Predictions of a model fitted to DFT for real and hypothetical materials (not simulated directly)

| Formula | Theory | Remark | E-modulus [GPa] |
|---|---|---|---|
| amorphous Si70Ni15Al15 oxynitride with 30% N | ML-r2SCAN+rVV10 | a learned potential made the glass | 124 |
| amorphous titanium-zirconium-yttrium (64 at.% Ti, 26 at.% Zr and 10 at.% Y) | ML-r2SCAN meta-GGA | a learned potential made the glass; the modulus is about 15% above a fully relaxed glass's | 68 |
| amorphous Se69W23Si8 oxide | ML-r2SCAN+rVV10 | a learned potential made the glass | 39 |
| non-crystalline La16.3Ti15.9Ba5.7O62 | ML-r2SCAN+rVV10 | a learned potential made the glass | 78 |
| non-crystalline tungsten-selenium (11 at.% W and 89 at.% Se) | ML-r2SCAN+rVV10 | a learned potential made the glass | 14 |
| amorphous Cu77Si23 oxide | ML-r2SCAN+rVV10 | a learned potential made the glass | 70 |
| non-crystalline SiN0.493 (density 2.586 g/cm³) | ML-r2SCAN+rVV10 | a learned potential made the glass | 163 |
| non-crystalline In16.5Al14.6P6.4O62.5 | ML-r2SCAN+rVV10 | a learned potential made the glass | 104 |